Surrogate-model predictions

ML-estimated r2SCAN+rVV10 gives cubic RhSi(110) on a scheelite-type CaZnF4(101) substrate (remark: this method failed a lab check: work of separation) a W_sep of 1.1 J m-2. ML-estimated r2SCAN+rVV10 gives β-NaFeO2-structured MgSiN2(100) with a Cd(0001) overlayer (remark: this method failed its lab check) a W_sep of 1 J m-2. ML-estimated r2SCAN+rVV10 gives tetragonal Sn(110) on a tetragonal CuGaTe2(110) substrate (remark: this method failed a lab check: work of separation) a W_sep of 0.7 J m-2. ML-estimated r2SCAN+rVV10 predicts that cubic K2PdCl6(111) on a rhombohedral CuInO2(01-12) substrate has a W_sep of 0.8 J m-2. ML-estimated r2SCAN+rVV10 gives orthorhombic YSi(001) on an orthorhombic YGe(010) substrate a W_sep of 1.8 J m-2. ML-estimated r2SCAN+rVV10 gives orthorhombic Cr3C2(001) on a rhombohedral HgIn(01-12) substrate a W_sep of 2.5 J m-2. ML-estimated r2SCAN+rVV10 gives vacancy-ordered double perovskite Cs2ZrCl6(110) on a rhombohedral LaAlO3(11-20) substrate a W_sep of 0.6 J m-2. ML-estimated r2SCAN+rVV10 predicts that trigonal SrMg2Sb2(0001) on a phase III KNO3(11-20) substrate has a W_sep of 0.6 J m-2. ML-estimated r2SCAN+rVV10 gives orthorhombic Nb2B3(010) on a bcc Na(110) substrate a W_sep of 1.3 J m-2. ML-estimated r2SCAN+rVV10 gives orthorhombic Si2N2O(100) on an orthorhombic MgSiN2(010) substrate a W_sep of 3.4 J m-2. ML-estimated r2SCAN+rVV10 gives cubic MgAu(100) on a cubic BaMoO3(100) substrate a W_sep of 1.8 J m-2. ML-estimated r2SCAN+rVV10 predicts that hexagonal Zr(10-10) on a monoclinic Ni3Sn4(100) substrate has a W_sep of 4 J m-2.